Machine-learning estimates, not calculations

According to ML-estimated r²SCAN+rVV10, skutterudite IrAs3(110) with an orthorhombic SrSn(001) overlayer (remark: this method failed a lab check: work of separation) has an ideal work of separation (W_sep) of 1.47 J m⁻².

At the ML-estimated r²SCAN+rVV10 level, tetragonal HfSiS(001) with a tetragonal Zr3Te(100) overlayer shows an ideal work of separation (W_sep) of 1.61 J m⁻².

At the ML-estimated r²SCAN+rVV10 level, cubic Fe(110) with a monoclinic MoO2(10-1) overlayer shows an ideal work of separation (W_sep) of 2.64 J m⁻².

At the ML-estimated r²SCAN+rVV10 level, fcc Pt(111) with a cubic NbC(100) overlayer shows an ideal work of separation (W_sep) of 3.28 J m⁻².